At the ML-r²SCAN+rVV10 level, GaBa (P21/m) shows a plasma frequency of 1.7 eV. At the ML-r²SCAN, from the Fermi surface level, PaTa2Zn4Pb2O14 (Cm) shows a mean plasma frequency of 1.2 eV. According to ML-r²SCAN, Ti3Cr8Al (R3m) has a plasma frequency of 3.6 eV. According to ML-r²SCAN, Sr2Mn6CoN3 (P-4m2) has a plasma frequency of 1.7 eV. At the ML-r²SCAN level, ScRh3B2 (P6/mmm) shows a plasma frequency of 4.9 eV. According to ML-r²SCAN, Sc5Si3 (P63/mcm) has a plasma frequency of 1.8 eV. According to ML-r²SCAN+rVV10, Ba4AsSe2 (Cmcm) has a plasma frequency of 0.4 eV. According to ML-r²SCAN, SrMg11Pd (C2/m) has a plasma frequency of 4.7 eV.